Neural-network predictions for materials that may not exist

With ML-r²SCAN, we obtain for Mn5PdPt4 (space group Pmmm, #47) a plasma frequency of 2.66 eV.
Calculations on GaNbTi (space group P6_3/mmc, #194) with ML-r2SCAN+rVV10 yield a shear modulus of 91 GPa.
With ML-r²SCAN, we obtain for Ti5Sn3/AlN (0001) an interface energy of 1.89 J/m².
Calculations on Mg5Si2N6 (space group C2/c) with ML-HSE06, on the structure from r2SCAN yield an electronic permittivity in HSE06 of 4.17.
With ML-r2SCAN+rVV10, we obtain for bcc W (110) grown on fcc Al (111) (remark: this method failed a lab check) a work of separation of 4.30 J/m².
With ML-r2SCAN+D3, we obtain for a-As0.11Se0.89 (remark: a learned potential made the glass) a formation energy of 0.07 eV/atom.
With ML-r²SCAN, we obtain for CoIn4Mg2Ni3Sr4 (space group C2/m, #12) a plasma frequency of 2.47 eV.
With ML-r²SCAN, we obtain for a-HfO2 with a largely disordered Al3Ir overlayer (remark: a learned potential made the glass; this method failed a lab check) an effective work function of 3.49 eV.
With ML-RPBE, we obtain for a (101) slab of GdScO3 (gadolinium scandate) (space group Imma, #74) an adsorption energy of N by RPBE of 1.76 eV.
Calculations on As7Be2In7Te3Zn (space group R3m, #160) with ML-G0W0 with spin-orbit coupling yield a predicted band gap of 0.82 eV.
Calculations on a (010) slab of CoV5 (space group Cmmm, #65) with ML-RPBE yield an adsorption energy of H by RPBE of -0.85 eV.
Calculations on GeMg3N4Sr (space group Cm, #8) (at 300 K) with ML-r²SCAN yield an isotopically pure lattice thermal conductivity of 7.9 W/(m K).
With ML-r2SCAN+U and HSE06, we obtain for RbFeF4 (space group Pbcm) a static dielectric constant of 8.1.
With ML-r²SCAN, we obtain for a-ZrO2 with a BePd overlayer (remark: a learned potential made the glass; this method failed a lab check) an effective work function of 3.98 eV.
Calculations on largely disordered Pb3Zr on amorphous HfO2 with ML-r²SCAN (remark: a learned potential made the glass; this method failed a lab check) yield an effective work function of 3.75 eV.
Calculations on Ba3Sb3Y (space group C2/c, #15) with ML-r2SCAN+rVV10 yield a bulk modulus of 32.3 GPa.
Calculations on Al3CuTi12 (space group P4/mmm, #123) with ML-r²SCAN yield a plasma frequency of 2.22 eV.
With ML-r²SCAN, we obtain for Co3NiSi4 (space group P2_1, #4) a predicted band gap of 0.00 eV.
Calculations on a (001) slab of Mo5Ta4Ti (space group P4/mmm, #123) with ML-r²SCAN yield a work function of 3.67 eV.
With ML-r²SCAN, we obtain for the (112) surface of YTaO4 (space group I41/a) (from the bulk band edges) an ionization energy of 7.86 eV.
With ML-r²SCAN, we obtain for a (013) slab of Hf2N11ScTi6 (space group P-1, #2) a work function of 3.29 eV.
With ML-r²SCAN, we obtain for AlAs8In7 (space group F-43m, #216) a static dielectric constant of 14.9.
Calculations on amorphous aluminum silicon hafnium oxynitride (Si/(Al+Si+Hf) = 0.34, Hf/(Al+Si+Hf) = 0.2, N/(N+O) = 0.33) with ML-r²SCAN (remark: a learned potential made the glass) yield a static dielectric constant of 10.3.
With ML-HSE06, we obtain for O18Sc2Sr6W3 (space group P6_3/m, #176) a predicted band gap of 4.38 eV.
With an ML model of a learned potential, we obtain for a-Sb–Se (30 at.% Sb and 70 at.% Se) a density of 5.10 g/cm³.
Calculations on a N monovacancy (V_N) in CaN2Zn2 (space group Pmc2_1, #26) with ML-r2SCAN with HSE06 band edges (remark: further charges may be stable) yield a transition level above valence band (+1/0) of 1.74 eV.
With ML-r2SCAN with HSE06 band edges, we obtain for VB/AlSb (110) (remark: this method failed a lab check) an electron barrier of 0.82 eV.
With an ML model of a dielectric-dependent hybrid+SOC, we obtain for β-Al0.5Ga1.5O3/β-Al0.5In0.25Ga1.25O3 on β-Al0.75In0.5Ga0.75O3(−201) (remark: this method failed a lab check) a hole barrier from the first layer into the second of -0.10 eV.
With ML-r²SCAN, we obtain for YZn15CuPb15O32 (space group P21) a mean electron effective mass of 1.19 m_e.
With ML-r2SCAN+rVV10 with HSE06 band edges, we obtain for the scheelite CaWO4 (001)/β-CdUO4 (010) heterointerface a valence offset (film less substrate) of -0.89 eV.
Calculations on amorphous W0.54Zr0.22Si0.24 alloy with ML-r²SCAN (remark: a learned potential made the glass) yield a formation energy of -0.04 eV/atom.
With ML-HSE06, we obtain for a-Si0.03As0.12Sb0.09Se0.13S0.63 (remark: a learned potential made the glass) a predicted gap without tail states of 2.39 eV.